Estimates from a network trained on simulations for possibly hypothetical materials.

Calculations on amorphous Al74Si26 oxynitride with 31% N with ML-r2SCAN with HSE06's shift (remark: a learned potential made the glass; this method failed a lab check) yield an estimated Tauc gap of 5.02 eV.
Calculations on amorphous strontium-silver-selenium (32 at.% Sr, 19 at.% Ag and 49 at.% Se) with ML-r2SCAN with HSE06's shift (remark: a learned potential made the glass; this method failed a lab check) yield an estimated Tauc gap of 1.99 eV.
With ML-r2SCAN with HSE06's shift, we obtain for a-Ta20.4Zr6.3Si3.3O70.1 (remark: a learned potential made the glass; this method failed a lab check) an estimated Tauc gap of 4.79 eV.
Calculations on a-Sc15.9Al14.6Ti12.4O30.3N26.8 with ML-r2SCAN with HSE06's shift (remark: a learned potential made the glass; this method failed a lab check) yield an estimated Tauc gap of 3.37 eV.
With ML-r2SCAN with HSE06's shift, we obtain for amorphous zirconium-tellurium-oxygen (32 at.% Zr, 31 at.% Te and 37 at.% O) (remark: a learned potential made the glass; this method failed a lab check) an estimated Tauc gap of 2.27 eV.
Calculations on a-Ti21.3La9.4Bi3.3Pb2.2O63.8 with ML-r2SCAN with HSE06's shift (remark: a learned potential made the glass; this method failed a lab check) yield an estimated Tauc gap of 3.93 eV.
Calculations on a-Ti14.4Hf13.7Bi6.2O65.6 with ML-r2SCAN with HSE06's shift (remark: a learned potential made the glass; this method failed a lab check) yield an estimated Tauc gap of 3.95 eV.
With ML-r2SCAN with HSE06's shift, we obtain for amorphous Si66Li25B9 oxide (remark: a learned potential made the glass; this method failed a lab check) an estimated Tauc gap of 7.14 eV.
Calculations on amorphous indium-germanium-tellurium-selenium (16 at.% In, 34 at.% Ge, 8 at.% Te and 42 at.% Se) with ML-r2SCAN with HSE06's shift (remark: a learned potential made the glass; this method failed a lab check) yield an estimated Tauc gap of 0.61 eV.
Calculations on amorphous germanium-arsenic-selenium (23 at.% Ge, 23 at.% As and 54 at.% Se) with ML-r2SCAN with HSE06's shift (remark: a learned potential made the glass; this method failed a lab check) yield an estimated Tauc gap of 1.43 eV.
With ML-r2SCAN with HSE06's shift, we obtain for amorphous Ti40Sc35Hf25 oxide (remark: a learned potential made the glass; this method failed a lab check) an estimated Tauc gap of 4.31 eV.
Calculations on amorphous germanium-antimony-tellurium-selenium (35 at.% Ge, 28 at.% Sb, 17 at.% Te and 20 at.% Se) with ML-r2SCAN with HSE06's shift (remark: a learned potential made the glass; this method failed a lab check) yield an estimated Tauc gap of 0.40 eV.
With ML-r2SCAN with HSE06's shift, we obtain for a-Nb18.9P9.7O71.4 (remark: a learned potential made the glass; this method failed a lab check) an estimated Tauc gap of 4.21 eV.
Calculations on a-W16.7Si11.1O72.2 with ML-r2SCAN with HSE06's shift (remark: a learned potential made the glass; this method failed a lab check) yield an estimated Tauc gap of 4.21 eV.
With ML-r2SCAN with HSE06's shift, we obtain for amorphous Ta59Te29Si12 oxide (remark: a learned potential made the glass; this method failed a lab check) an estimated Tauc gap of 4.26 eV.
With ML-r2SCAN with HSE06's shift, we obtain for amorphous tungsten lead oxide (Pb/(W+Pb) = 0.23) (remark: a learned potential made the glass; this method failed a lab check) an estimated Tauc gap of 4.02 eV.
Calculations on amorphous niobium-silicon-sulfur (52 at.% Nb, 29 at.% Si and 19 at.% S) with ML-r2SCAN with HSE06's shift (remark: a learned potential made the glass; this method failed a lab check) yield an estimated Tauc gap of 2.78 eV.
Calculations on a-Si26.6Hf10.9O37.5N25 with ML-r2SCAN with HSE06's shift (remark: a learned potential made the glass; this method failed a lab check) yield an estimated Tauc gap of 4.28 eV.
Calculations on a-Zr12.8Si6.9W6.2Hf5.3O68.8 with ML-r2SCAN with HSE06's shift (remark: a learned potential made the glass; this method failed a lab check) yield an estimated Tauc gap of 4.41 eV.
Calculations on a-Si20.1Al12.9Y2.9O64 with ML-r2SCAN with HSE06's shift (remark: a learned potential made the glass; this method failed a lab check) yield an estimated Tauc gap of 6.53 eV.
Calculations on a-Si29.6Zr6.8B3.6O24N36 with ML-r2SCAN with HSE06's shift (remark: a learned potential made the glass; this method failed a lab check) yield an estimated Tauc gap of 3.66 eV.
With ML-r2SCAN with HSE06's shift, we obtain for a-Zr21.5P10.1O68.4 (remark: a learned potential made the glass; this method failed a lab check) an estimated Tauc gap of 5.37 eV.
Calculations on amorphous indium-tellurium-selenium (21 at.% In, 64 at.% Te and 15 at.% Se) with ML-r2SCAN with HSE06's shift (remark: a learned potential made the glass; this method failed a lab check) yield an estimated Tauc gap of 0.74 eV.
With ML-r2SCAN with HSE06's shift, we obtain for a-La26.8Y5.1Al4.3Hf3.1O60.6 (remark: a learned potential made the glass; this method failed a lab check) an estimated Tauc gap of 5.17 eV.
With ML-r2SCAN with HSE06's shift, we obtain for a-Ti25.2Si6.1Zr2.7O62N4 (remark: a learned potential made the glass; this method failed a lab check) an estimated Tauc gap of 3.85 eV.
With ML-r2SCAN with HSE06's shift, we obtain for a-In38.6Ca3.8O49.6N8.1 (remark: a learned potential made the glass; this method failed a lab check) an estimated Tauc gap of 1.90 eV.
With ML-r2SCAN with HSE06's shift, we obtain for a-W21.4Al7.1O64.3N7.1 (remark: a learned potential made the glass; this method failed a lab check) an estimated Tauc gap of 3.83 eV.
With ML-r2SCAN with HSE06's shift, we obtain for a-Ti22.7Hf9Si1.7O66.7 (remark: a learned potential made the glass; this method failed a lab check) an estimated Tauc gap of 4.13 eV.
With ML-r2SCAN with HSE06's shift, we obtain for a-Ca28.5Y14.5Si2.3O54.8 (remark: a learned potential made the glass; this method failed a lab check) an estimated Tauc gap of 4.76 eV.
Calculations on amorphous Ta58Si30La8Hf4 oxide with ML-r2SCAN with HSE06's shift (remark: a learned potential made the glass; this method failed a lab check) yield an estimated Tauc gap of 4.94 eV.
Calculations on a-Zr31.1Al2.7O66.2 with ML-r2SCAN with HSE06's shift (remark: a learned potential made the glass; this method failed a lab check) yield an estimated Tauc gap of 5.11 eV.
Calculations on amorphous germanium-selenium-sulfur (31 at.% Ge, 45 at.% Se and 24 at.% S) with ML-r2SCAN with HSE06's shift (remark: a learned potential made the glass; this method failed a lab check) yield an estimated Tauc gap of 1.78 eV.